# Learned estimates of DFT results for real and hypothetical materials (not first-principles results)

compound & symmetry & system & theory & formation enthalpy [eV] \\
\hline
Mn3CoGeIr2Pd4 & I4/mmm, no. 139 & neutral germanium vacancy, Ge-rich regime & ML-r2SCAN & 2.61 \\
Be2SrHgSe4 & I-42m, no. 121 & neutral selenium vacancy, Se-rich regime & ML-r2SCAN+rVV10 & 1.82 \\
Th7In3Hf2 & P-6c2, no. 188 & neutral indium vacancy, In-rich regime & ML-PBEsol & 2.51 \\
YTaGe & P-1, no. 2 & neutral yttrium vacancy, Y-rich regime & ML-r2SCAN & 3.36 \\
C8H16MnN6O8 & P21/c & neutral O vacancy, O-rich & ML-r2SCAN+rVV10 & 3.18 \\
Ag4Au4Te & I4/mmm, no. 139 & neutral tellurium vacancy, Te-rich regime & ML-r2SCAN & 0.72 \\
MoAl & Pm-3m & neutral Mo vacancy, Mo-rich & ML-r2SCAN & 0.71 \\
Be6GaO8 & Fm-3m & neutral O vacancy, O-rich & ML-r2SCAN & 0.51 \\